Estimated by a model fitted to DFT

| Compound | Space group | System | Theory | Remark | Result |
|---|---|---|---|---|---|
| wurtzite GaN | P63mc | As on N's site next to interstitial Cr | ML-estimated HSE06 | shallow levels aren't counted | (+3/+2) triple donor level above the valence band 0.67 eV |
| diamond cubic silicon | - | interstitial manganese atom paired with an interstitial vanadium atom | ML-predicted HSE06 | shallow levels aren't counted | (+2/+1) double donor level above the valence band 0.49 eV |
| baddeleyite-type hafnia | - | tungsten-tungsten pair (W<sub>Hf</sub>–W<sub>Hf</sub>) | ML-predicted HSE06 | shallow levels aren't counted | (+3/+2) triple donor level above the valence band 2.56 eV |
| α-aluminum oxide | - | nitrogen-sulfur pair (N<sub>O</sub>–S<sub>O</sub>) | ML-predicted HSE06 | shallow levels aren't counted | (+3/+2) triple donor level above the valence band 1.25 eV |
| ordered Hf<sub>0.5</sub>Zr<sub>0.5</sub>O<sub>2</sub> | Pc, No. 7 | tungsten-zinc pair (W<sub>Hf</sub>–Zn<sub>Zr</sub>), ordered alloy | ML-estimated HSE06 | shallow levels aren't counted | (-3/-4) transition level above the valence band 5.24 eV |
| diamond-cubic germanium | - | indium-iron pair (In<sub>Ge</sub>–Fe<sub>i</sub>) | ML-predicted HSE06 | shallow levels aren't counted | (+1/0) donor level above the valence band 0.02 eV |